Estimated by a model fitted to DFT

| Crystal | Theory | Remark | Ideal work of separation (W_sep) [J/m²] |
|---|---|---|---|
| Pm3̄m TmIn₃(100) on a P4/mmm NbRu(111) substrate | ML-r²SCAN+rVV10 | - | 3.48 |
| Fd3̄m HfW₂(111) on a Fm3̄m HfB₁₂(111) substrate | ML-r²SCAN+rVV10 | - | 8.33 |
| P6₃/mmc Ti₂AlC(0001) on a Fm3̄m ScS(100) substrate | ML-r²SCAN+rVV10 | - | 2.53 |
| P4/mmm MnPt(101) on a Cmc2₁ Mg₂PN₃(100) substrate | ML-r²SCAN+rVV10 | this method failed a lab check: work of separation | 1.5 |